We used a machine-learned model to estimate what the named method would give for every value below; these are not calculations or measurements. Some random noise has been added.

Next is a single N atom replacing O directly beside one Zn atom in place of a host Sc atom in Sc2O3 (Ia-3) (remark: all defects neutral), where ML-HSE06 puts the pairwise binding energy at about 0.3 eV.
Next is AlAs (F-43m) with the F-on-As substitution sitting right next to the Ag_i defect (remark: all defects neutral), where ML-HSE06 puts the pairwise binding energy at 1.8 eV.
The pair binding strength (energy by which the neutral pair lies below its separate neutral constituents) that ML-HSE06 assigns to the Re_Cd substitutional defect paired with the vanadium interstitial at nearest-neighbour distance in CdTe (F-43m) is 2.89 eV.
Using ML-HSE06, we find that the neutral-pair binding energy (positive when the pair is more stable than its separate neutral parts) for BN (F-43m) containing an interstitial Zn atom and one Nb atom in place of a host B atom as nearest neighbours is -0.2 eV.
Note that the ML-HSE06 pair binding energy for one P atom in place of a host As atom with C occupying one As site as its nearest neighbour in BAs (F-43m) (remark: all defects neutral) is about 0.4 eV.
Here the association energy (energy released on pairing, with all species neutral) for a defect pair in zinc-blende GaSb with the Se_Sb substitutional defect next to Sc at an interstitial site is given by ML-HSE06 as -0.3 eV.
Method: ML-HSE06; property: pair binding energy; structure: monolayer MoS2 with one H atom adsorbed on the sheet sitting right next to Au on the Mo sublattice (remark: all defects neutral); value: about 2.09 eV.
